Estimates, from a fitted model

For each compound: ML-estimated shear modulus [GPa]; ML-estimated Debye temperature [K]; ML-estimated thermal conductivity [W/(m K)]; ML-estimated bulk modulus K [GPa]
Tb5B4 | 36.8 271 8.9 75
indium antimonate (InSbO4) (Fm-3m, #225) | 89 483 17.7 201
Ta2Zn3Fe2Si8 | 101 484 11.9 154
NaCaF3 | 31.9 465 3.66 57
Hf2BSe | 90 339 21.9 157
LiCdF3 | 29.7 361 2.58 69
TlP2 | 17.7 190 1.87 32.9
Eu2AlNi9 | 59 341 19.2 131
SrTb2ZnO5 | 69 409 2.00 133
rhodium(III) bromide (RhBr3) | 13.4 164 1.96 23.5
SiNi4Ge2O10 | 79 596 4.34 180
Fe2.67Ti0.33O4 | 60 532 4.74 179
Li6CaAu2S10 | 19.3 269 1.39 42.6
TlCdInSe3 | 13.1 148 0.58 26.4
Fe3Pd0.95Pt0.05 | 53 339 32.5 137
Nb4FeGe3 | 95 418 7.0 187